Estimates, from a fitted model

pretty sure the ML-estimated band gap energy of Zn0.12Ba0.88Ga2Se4 [I-4, tetragonal] is 2.86 eV
pretty sure the ML-estimated band gap energy of RuNiSr2O6 is 0.11 eV